Surrogate-model predictions

According to estimated r2SCAN+rVV10, RuAl(100) [Pm-3m] on a Pt2Si(100) [I4/mmm] substrate has an interface separation energy of 4.16 J/m².
According to estimated r2SCAN+rVV10, ScPt3(110) [Pm-3m] on a Hf(0001) [P6_3/mmc] substrate has an interface separation energy of 6.02 J/m².
At the estimated r2SCAN+rVV10 level, Ti8C5(0001) [R-3m] on a MgPSe3(0001) [R-3] substrate (remark: this method failed a lab check: work of separation) shows an interface separation energy of 3.64 J/m².
At the estimated r2SCAN+rVV10 level, CuAu3(100) [Pm-3m] on a ZrTe3(001) [P2_1/m] substrate shows an interface separation energy of 1.15 J/m².
At the estimated r2SCAN+rVV10 level, Mo-terminated Mo3Si(110) covered by Li(110) (remark: this method has passed no lab check, and failed one on pairs that react) shows a work of interfacial separation per unit area of 2.39 J/m².
At the estimated r2SCAN+rVV10 level, P63/mmc Zr(10-10) on Pnma HfSi(110) shows an interface separation energy of 3.39 J/m².
According to estimated r2SCAN+rVV10, W2C(111) covered by Fe(110) (remark: this method has passed no lab check, and failed one on pairs that react) has a work of interfacial separation per unit area of 4.2 J/m².
According to estimated r2SCAN+rVV10, BeSe(111)A [F-43m] on a PtS(100) [P4_2/mmc] substrate has an interface separation energy of 1.45 J/m².
According to estimated r2SCAN+rVV10, Fm-3m Pb(100) on Fm-3m Na2Se(110) (remark: this method failed a lab check: work of separation) has an interface separation energy of 0.44 J/m².
At the estimated r2SCAN+rVV10 level, NaF(001) covered by Li(110) (remark: this method failed a lab check: a work of adhesion's change between two substrates) shows a work of interfacial separation per unit area of 0.5 J/m².
At the estimated r2SCAN+rVV10 level, R-3m PtCoO2(0001) on P6/mmm ThNi2(10-11) shows an interface separation energy of 5.37 J/m².
At the estimated r2SCAN+rVV10 level, P21/m Ta2Se3(10-1) on Fm-3m RbBr(100) (remark: this method failed a lab check: work of separation) shows an interface separation energy of 0.3 J/m².
According to estimated r2SCAN+rVV10, PdCu3(110) [Pm-3m] on an InF3(0001) [R-3c] substrate (remark: this method failed a lab check: work of separation) has an interface separation energy of 0.89 J/m².
At the estimated r2SCAN+rVV10 level, KBr(001) covered by NiAl(110) (remark: this method failed a lab check: a work of adhesion's change between two substrates) shows a work of interfacial separation per unit area of 0.35 J/m².
According to estimated r2SCAN+rVV10, Pm-3m PaIr3(110) on Cmcm ScGe2(010) has an interface separation energy of 4.74 J/m².
At the estimated r2SCAN+rVV10 level, YSi2(11-20) [P6/mmm] on a RuB2(100) [Pmmn] substrate shows an interface separation energy of 2.42 J/m².